# Output of a DFT surrogate for real and hypothetical materials (not calculations)

Calculations on Ba4PAsO (I4mm) with ML-r²SCAN+rVV10 and r²SCAN yield a hole polaron effective mass of 0.69 m0. Calculations on As₂MgMn₂ (P3̄m1, No. 164) with ML-DFT (r2SCAN) yield a predicted direct gap E_g^dir of 1.21 eV. With ML-DFT (r2SCAN), we obtain for Au₈Ba₈P₁₆Ru₇Zn (I4/mmm, No. 139) a spin polarization P at the Fermi energy of 9 %. Calculations on Mg2Ta8V3Be36N30 (P4/mmm) with ML-DFT (r2SCAN) yield a μ_0M of 0.006 T. Calculations on Ca3Ga9Si2SnRh (Imma) with ML-DFT (r2SCAN) yield a v_m of 2.77 km/s. Calculations on BaCrMg₂N₄ (Pmn2₁, No. 31) with ML-DFT (r2SCAN) yield a vibrational free energy F_vib at T = 1000 K of -203 meV per atom. Calculations on GaO₆TaZr (P4₂nm, No. 102) with ML-DFT (r2SCAN) yield a volume of 11.3 Å3/atom. Calculations on Mg₆Se₃Sr₂ (P6̄2m, No. 189) with ML-DFT (r2SCAN) yield an interband part of Im ε(ω) at a photon energy of 2 eV of 10.0. Calculations on Mg₂O₈Ru₃ (C2/m, No. 12) with ML-PBEsol+U yield a refractive index of 2.89. With ML-DFT (r2SCAN), we obtain for BSn₃Ti₅ (P6₃/mcm, No. 193) an unscreened Drude plasma energy of 2.51 eV. With ML-DFT (r2SCAN), we obtain for Ba2AgGa (R3m) an elastic tensor component C12 of 15 GPa. With ML-DFT (r2SCAN), we obtain for Rh₂Sc₃Si₄ (C2/m, No. 12) a v_l of 6.67 km/s.